Formula	Space group	Theory	Remark	Result
AuGa/BeTe(001) contact	-	ML-r²SCAN	-	interface energy 0.63 J/m²
monoclinic Na9YLu2B6O18	No. 12	ML-HSE06	-	estimated band gap 5.40 eV
ZnSe2(100) grown on GaSb(110)	-	ML-r2SCAN+rVV10 with HSE06 band edges	-	valence offset (film less substrate) -0.62 eV
rhombohedral Li2Zr3N4(0001)	No. 160	ML-r²SCAN	-	surface energy 0.29 J/m²
crystalline Sb3MoC4 on amorphous Al2O3	-	ML-r²SCAN	a learned potential made the glass; this method failed a lab check	effective work function 4.28 eV
BeP2(11-1) contacted by Mo3Ge(110)	-	ML-r2SCAN+rVV10 with HSE06 band edges	this method failed a lab check	electron barrier 0.76 eV
orthorhombic TbSnSeIO5	No. 65	ML-r2SCAN+rVV10	-	formation energy -1.79 eV per atom
monoclinic Ba2Ir3O8(100)	No. 12	ML-r²SCAN	-	ionization potential 1.49 eV
orthorhombic CoNiSn2	No. 35	ML-r²SCAN	-	formation energy -0.05 eV per atom
amorphous Si56Te44	-	ML-r²SCAN	a learned potential made the glass	static dielectric constant 12.3
interface between crystalline Sc3LuN4 and a-Al2O3	-	ML-r²SCAN	a learned potential made the glass; this method failed a lab check	effective work function 3.96 eV
rhombohedral Sn3Bi2Sb6	No. 166	ML-r2SCAN+rVV10	-	plasma frequency 3.04 eV